Formula, Space group, Case, Functional, Remark, Result
W61Y13Pd15Al11 glass, -, -, ML-r²SCAN, a learned potential made the glass; the modulus is about 15% above a fully relaxed glass's, Young's modulus 135 GPa
Ta2S, P6_3/mmc, -, "ML-r²SCAN, from the Fermi surface", -, mean plasma frequency 3.56 eV
scandium, P6_3/mmc, dilute limit of Si doping, ML-r²SCAN, -, heat of solution from its element -1.39 eV
K6CoBi3S9, Cccm, -, ML-r²SCAN+rVV10 and HSE06, -, static permittivity 17.8
amorphous Ti14In61Se25, -, -, ML-r²SCAN with HSE06's shift, a learned potential made the glass; this method failed a lab check, predicted Tauc gap 1.01 eV
Fe5AlSi4, P2_1, -, ML-GGA-PBEsol, -, resistivity at 300 K 78 μΩ cm
amorphous Si51Al24P17Mg8 oxide, -, -, ML-r²SCAN+rVV10, a learned potential made the glass, Young's modulus 71 GPa
Ba3SnO5, P4/ncc, -, ML-r²SCAN, -, electronic permittivity 3.74